Properties predicted by machine learning for materials that may not exist (not simulated directly)

ML-HSE06 hybrid DFT run on Fr₃LiPH₄ (P222) finished: estimated band gap = 2.09 eV
ML-r2SCAN+rVV10 run on C₁₀H₁₀Br₄Cl₂Li₂O₂U (P-1) finished: effective hole mass = 10.6 m0
ML-r2SCAN+rVV10 run on Ba₃Pt₂As₄ (R3) finished: B_0 = 63 GPa
ML-r2SCAN meta-GGA run on Tb₃Mg₃Ga₂Ni₇Ge₆ (R3m) finished: resistivity ρ at 300 K = 23.0 uOhm cm